Wherever a method is named below, the value is a machine-learned estimate of what it would give, not a calculation or measurement. Some random noise has been added.

The sequential binding energy (energy with which the preformed neutral cluster holds one further neutral interstitial) for a dopant-vacancy complex of composition C3V in germanium (Ge) after capturing a single Nb interstitial, according to ML-predicted HSE06, is 5.58 eV.
The ML-predicted r²SCAN minimum segregation energy (interface minus semiconductor interior, at the most favourable site) for Mo3Si (A15) on Si(111) with one Zn atom in an interstitial position at the interface (remark: an idealized interface) is -1.0 eV.
The ML-predicted r²SCAN data give the relaxed interfacial work of separation for Al(111) on LaB6(111) with 9.0 atoms/nm² of Cr between them (remark: not checked against measurements) as 2.72 J/m^2.
The ML-predicted HSE06 functional places the binding energy (positive if they attract) (between neutral defects) for the As_Ge–Hf_Ge complex in zinc blende Si0.5Ge0.5 (F-43m, atomically ordered alloy) at 0.28 eV.
At the ML-predicted r²SCAN level, the segregation energy (negative when the best interface site is more stable than a site inside the semiconductor) for substitutional Mg at the boundary between Si(110) and a film of Er (remark: an idealized interface) is about -3.6 eV.
